Surrogate-model predictions

ML-estimated r2SCAN+rVV10 run on CoSn(20-21) on top of Cu(111) finished: work of separation = 2.57 J/m²
ML-estimated r2SCAN+rVV10 run on Li3P(0001) on top of GaS(0001) finished: work of separation = 0.35 J/m²
ML-estimated r2SCAN+rVV10 run on Fm-3m PaN(100) on F-43m AlAs(100) (remark: this method failed a lab check: work of separation) finished: work of separation = 1.79 J/m²
ML-estimated r2SCAN+rVV10 run on cubic TaN(100) on top of Rb2Se3(010) (remark: this method failed a lab check: work of separation) finished: work of separation = 0.81 J/m²
ML-estimated r2SCAN+rVV10 run on MgSb2O6(001) on top of GeSe(100) finished: work of separation = 1.4 J/m²
ML-estimated r2SCAN+rVV10 run on R-3c LaCuO3(10-14) on Fd-3m LaPt2(110) finished: work of separation = 3.91 J/m²
ML-estimated r2SCAN+rVV10 run on Sc2C(0001) on top of Tm2O2S(0001) (remark: this method failed a lab check: work of separation) finished: work of separation = 2.74 J/m²
ML-estimated r2SCAN+rVV10 run on ZrAl3(001) on top of Ni3Se2(10-11) finished: work of separation = 1.87 J/m²
ML-estimated r2SCAN+rVV10 run on Pa-3 CuS2(110) on Pnma SrSnO3(001) (remark: this method failed a lab check: work of separation) finished: work of separation = 1.31 J/m²
ML-estimated r2SCAN+rVV10 run on PdHg(110) on top of Ti3AlC(100) finished: work of separation = 2.58 J/m²
ML-estimated r2SCAN+rVV10 run on Sn(100) on top of BaAu2O4(110) (remark: this method failed a lab check: work of separation) finished: work of separation = 2.07 J/m²
ML-estimated r2SCAN+rVV10 run on VIr3(100) on top of CaGeN2(001) (remark: this method failed a lab check: work of separation) finished: work of separation = 3.8 J/m²
ML-estimated r2SCAN+rVV10 run on Cr5B3(101) on top of rhombohedral BaTiO3(11-20) (remark: this method failed a lab check: work of separation) finished: work of separation = 2.22 J/m²
ML-estimated r2SCAN+rVV10 run on Ag3Sn(100) on top of NbP(101) finished: work of separation = 1.98 J/m²
ML-estimated r2SCAN+rVV10 run on Mo3B2(100) on top of Ho(10-10) finished: work of separation = 4.1 J/m²
ML-estimated r2SCAN+rVV10 run on PaAs2(001) on top of Ti(0001) finished: work of separation = 3.14 J/m²
ML-estimated r2SCAN+rVV10 run on Pm-3m Ti3InN(100) on P4/mmm MnPd(001) finished: work of separation = 4.39 J/m²
ML-estimated r2SCAN+rVV10 run on FeAl3Si2(001) on top of SrMg(110) finished: work of separation = 2.08 J/m²
ML-estimated r2SCAN+rVV10 run on LaPb3(110) on top of Ti9Se2(010) finished: work of separation = 1.56 J/m²
ML-estimated r2SCAN+rVV10 run on BaTe2(100) on top of PbTe(100) finished: work of separation = 0.46 J/m²
ML-estimated r2SCAN+rVV10 run on TiSi2(111) (C49 structure)–Ti(0001) interface (remark: this method has passed no lab check, and failed one on pairs that react) finished: work of separation = 4.35 J/m²
ML-estimated r2SCAN+rVV10 run on Ta2B(001) on top of GaAs(110) (remark: this method failed a lab check: work of separation) finished: work of separation = 2.84 J/m²
ML-estimated r2SCAN+rVV10 run on SiO2(001) (P4_12_12) on top of Sr2Ge(100) finished: work of separation = 2.62 J/m²
ML-estimated r2SCAN+rVV10 run on Ia-3 Pr2O3(110) on Pnma YFeO3(001) finished: work of separation = 1.83 J/m²
ML-estimated r2SCAN+rVV10 run on Cd(0001) on CeO2(111) (fluorite structure) (remark: this method failed a lab check: a work of adhesion's change between two substrates) finished: work of separation = 0.79 J/m²
ML-estimated r2SCAN+rVV10 run on PtTe2(0001) on top of Ti2O(01-11) finished: work of separation = 1.6 J/m²
ML-estimated r2SCAN+rVV10 run on Co2Si(001) on top of Ta2C(01-11) finished: work of separation = 3.98 J/m²
ML-estimated r2SCAN+rVV10 run on PtIn2(111) on top of Nb3B4(001) finished: work of separation = 2.7 J/m²
ML-estimated r2SCAN+rVV10 run on Pb(100) on top of NbP(103) finished: work of separation = 1.2 J/m²
ML-estimated r2SCAN+rVV10 run on Cu(110) on top of MgO(100) (remark: this method failed a lab check: work of separation) finished: work of separation = 0.83 J/m²
ML-estimated r2SCAN+rVV10 run on Pmmn Cu3Al(001) on I-42d AgAlS2(110) (remark: this method failed a lab check: work of separation) finished: work of separation = 1.43 J/m²
ML-estimated r2SCAN+rVV10 run on P6/mmm TaB2(10-12) on Pmc21 AlGaN2(010) [wurtzite (10-10)] (remark: this method failed a lab check: work of separation) finished: work of separation = 2.29 J/m²